Estimated by a model fitted to DFT

{"compound": "TlInSe2(100)/Ge(111) junction", "method": "ML-predicted r²SCAN+rVV10", "work of interfacial separation [J/m2]": 0.98}
{"compound": "CaF2(111)/CsS(010) junction", "method": "ML-predicted r²SCAN+rVV10", "work of interfacial separation [J/m2]": 0.27}
{"compound": "CrSi2(10-10)/SnSe(010) (Cmcm) junction", "method": "ML-predicted r²SCAN+rVV10", "work of interfacial separation [J/m2]": 1.58}
{"compound": "Pm-3m Ti3AlN(100) on I4/m Ba2CaWO6(001)", "method": "ML-predicted r²SCAN+rVV10", "remark": "this method failed a lab check: work of separation", "work of interfacial separation [J/m2]": 2.94}
{"compound": "ScPt3(110)/NbIr3(100) junction", "method": "ML-predicted r²SCAN+rVV10", "work of interfacial separation [J/m2]": 5.09}
{"compound": "CoSn(0001)/AlB2(10-11) junction", "method": "ML-predicted r²SCAN+rVV10", "work of interfacial separation [J/m2]": 3.34}
{"compound": "Fe4N(111)/Ir3Si(101) junction", "method": "ML-predicted r²SCAN+rVV10", "work of interfacial separation [J/m2]": 5.34}
{"compound": "P42/nmc Nb4O5(101) on Pm-3m NbO(100)", "method": "ML-predicted r²SCAN+rVV10", "work of interfacial separation [J/m2]": 2.89}
{"compound": "ZrSi2(001)/YH2(111) junction", "method": "ML-predicted r²SCAN+rVV10", "work of interfacial separation [J/m2]": 1.84}
{"compound": "TiB(101)/TaNi2(112) junction", "method": "ML-predicted r²SCAN+rVV10", "work of interfacial separation [J/m2]": 5.05}
{"compound": "CuAu(101)/FeB(210) junction", "method": "ML-predicted r²SCAN+rVV10", "work of interfacial separation [J/m2]": 2.53}
{"compound": "LuRh2(110)/MgSe2(110) junction", "method": "ML-predicted r²SCAN+rVV10", "remark": "this method failed a lab check: work of separation", "work of interfacial separation [J/m2]": 2.67}
{"compound": "HfRu(110)/LaInO3(100) junction", "method": "ML-predicted r²SCAN+rVV10", "remark": "this method failed a lab check: work of separation", "work of interfacial separation [J/m2]": 3.29}
{"compound": "P4/mmm MnPt(110) on I4/mcm Ir3Si(110)", "method": "ML-predicted r²SCAN+rVV10", "work of interfacial separation [J/m2]": 5.12}
{"compound": "Pnma TiSi(110) on Pm-3m TiRe(110)", "method": "ML-predicted r²SCAN+rVV10", "work of interfacial separation [J/m2]": 4.27}
{"compound": "LaRh2(111)/ScPt3(111) junction", "method": "ML-predicted r²SCAN+rVV10", "work of interfacial separation [J/m2]": 3.55}
{"compound": "V3B2(110)/IrGe4(0001) junction", "method": "ML-predicted r²SCAN+rVV10", "work of interfacial separation [J/m2]": 4.33}
{"compound": "Sr3Sn2O7(100)/RuSe2(100) junction", "method": "ML-predicted r²SCAN+rVV10", "work of interfacial separation [J/m2]": 0.77}
{"compound": "TaC(100)/Sr3SiO(010) junction", "method": "ML-predicted r²SCAN+rVV10", "remark": "this method failed a lab check: work of separation", "work of interfacial separation [J/m2]": 1.27}
{"compound": "Mg2Si(110)/LaTaO4(100) junction", "method": "ML-predicted r²SCAN+rVV10", "work of interfacial separation [J/m2]": 1}
{"compound": "film of Ir(111) on MoN(10−11) (δ-MoN structure)", "method": "ML-predicted r²SCAN+rVV10", "remark": "this method has passed no lab check, and failed one on pairs that react", "work of separation (WoS) [J/m2]": 4.12}
{"compound": "Zr(0001) on RuO2(100) (rutile structure)", "method": "ML-predicted r²SCAN+rVV10", "remark": "this method has passed no lab check, and failed one on pairs that react", "work of separation (WoS) [J/m2]": 5.8}
{"compound": "film of Al(001) on LaGaO3(100) (orthorhombic perovskite structure)", "method": "ML-predicted r²SCAN+rVV10", "remark": "this method failed a lab check: a work of adhesion's change between two substrates", "work of separation (WoS) [J/m2]": 1.57}
{"compound": "BiTi8O7(010)/TlSbTe2(0001) junction", "method": "ML-predicted r²SCAN+rVV10", "remark": "this method failed a lab check: work of separation", "work of interfacial separation [J/m2]": 0.5}